Surrogate-model predictions for real and hypothetical materials (not calculations)

ML-r2SCAN+D3 predicts that amorphous Se14S86 (remark: a learned potential made the glass) has a predicted gap without tail states of 2.41 eV. ML-r2SCAN+U and HSE06 predicts that MoU₃Ra₂O₁₄ [I4̄2d] has a static dielectric constant of 11.9. ML-r²SCAN predicts that the (101̄0) facet of CaAs₂O₆ [P3̄1m] (from the bulk band edges) has an ionization potential of 8.56 eV. ML-r²SCAN gives the crystalline Mo₃TaC₄/a-HfO₂ interface, with 2 interfacial O atoms per nm² (remark: a learned potential made the glass) a unrelaxed work of separation of 3.04 J/m². ML-HSE06 + spin-orbit coupling gives AlAs/In0.25Al0.75As on Al0.625Ga0.375As0.4375Sb0.5625(001) (remark: this method failed a lab check) a hole barrier from the first layer into the second of -0.06 eV. ML-r²SCAN gives Cu₂In₃Zr₄TeSe₆ [P4̄m2] a bulk modulus of 67 GPa. ML-r²SCAN predicts that Al₈CaBaSe₁₄ [Pmn2₁] has a hole mass of 3.18 m_e. ML-r2SCAN+rVV10 predicts that RbLiYCl5 [C2/c] has a mean electron effective mass of 1.85 electron masses.